- Os3Ir2PdAl3 (P-62m): ML-r2SCAN meta-GGA interband ε2 (0.5 eV) 54
- SrLa2Zn9 (R-3m): ML-r2SCAN meta-GGA interband ε2 (0.5 eV) 110
- Pr3Cr3Si2B4Pt6 (P-3m1): ML-r2SCAN meta-GGA interband ε2 (0.5 eV) 42.9
- Ca2MgRh5B2 (P4/mbm): ML-r2SCAN meta-GGA interband ε2 (0.5 eV) 62
- ScZnGa2 (P4/mmm): ML-r2SCAN meta-GGA interband ε2 (0.5 eV) 18.2
- Ta4Nb4Mo (I4/mmm): ML-r2SCAN meta-GGA interband ε2 (0.5 eV) 87
- Er2Mg6Zr (P6/mmm): ML-r2SCAN meta-GGA interband ε2 (0.5 eV) 71
- Sr3Si3Ge2 (Cmcm): ML-r2SCAN meta-GGA interband ε2 (0.5 eV) 37.3
- Ca9La7Y3Ga2Pt3 (P3m1): ML-r2SCAN meta-GGA interband ε2 (0.5 eV) 68
- Zn2PdAl (R3m): ML-r2SCAN+rVV10 interband ε2 (0.5 eV) 19.0
- Ca2GaN (P21/m): ML-r2SCAN meta-GGA interband ε2 (0.5 eV) 9.4
- Ga6SnTe8Pt2S4 (Fd-3m): ML-r2SCAN meta-GGA interband ε2 (0.5 eV) 16.5
- Hf6Ta3WN5 (Ima2): ML-r2SCAN meta-GGA interband ε2 (0.5 eV) 51
- Y6RuRh5 (Cmmm): ML-r2SCAN meta-GGA interband ε2 (0.5 eV) 81
- Mg4ClPt2 (R-3m): ML-r2SCAN meta-GGA interband ε2 (0.5 eV) 37.1
- La8SbP3Te4 (R-3m): ML-r2SCAN+rVV10 interband ε2 (0.5 eV) 23.1
- Zr3ScAlSi10 (P63mc): ML-r2SCAN meta-GGA interband ε2 (0.5 eV) 61
- LuScZn2Cd3Cu4 (P4mm): ML-r2SCAN meta-GGA interband ε2 (0.5 eV) 88
- Mn14B2C2N (P-31c): ML-r2SCAN meta-GGA interband ε2 (0.5 eV) 63
- InSnSe (P-3m1): ML-r2SCAN+rVV10 interband ε2 (0.5 eV) 1.77
- TaAl2Au6 (C2/m): ML-r2SCAN meta-GGA interband ε2 (0.5 eV) 61
- Ca5Cu2Al (I4/mcm): ML-r2SCAN meta-GGA interband ε2 (0.5 eV) 75
- La2Cu4AgGa3 (P-4m2): ML-r2SCAN meta-GGA interband ε2 (0.5 eV) 93
- Ag4Au4Ge (I4/mmm): ML-r2SCAN meta-GGA interband ε2 (0.5 eV) 100
- Ba2Au4ZnGe3 (P-4m2): ML-r2SCAN meta-GGA interband ε2 (0.5 eV) 50
- YZn2Ga3 (P-1): ML-r2SCAN meta-GGA interband ε2 (0.5 eV) 62
- CaRh2C2 (I4/mmm): ML-r2SCAN meta-GGA interband ε2 (0.5 eV) 14.8
- Hf5NbFe4 (P4/mmm): ML-r2SCAN meta-GGA interband ε2 (0.5 eV) 59
- VCdSi2Te12Pd3 (P3m1): ML-r2SCAN+rVV10 interband ε2 (0.5 eV) 28.2
- Sn2CuAu4Ga3 (P-4m2): ML-r2SCAN meta-GGA interband ε2 (0.5 eV) 108
- La3VAsS5 (C2221): ML-r2SCAN meta-GGA interband ε2 (0.5 eV) 4.50
- ZrLa2PdPt2Sn3 (Amm2): ML-r2SCAN meta-GGA interband ε2 (0.5 eV) 30.8